# Estimates from a network trained on simulations for materials that may not exist

crystal; symmetry; functional; sunlight absorbed by an opaque piece [%]
tetragonal ZrSn14In; #123; ML-r2SCAN; 19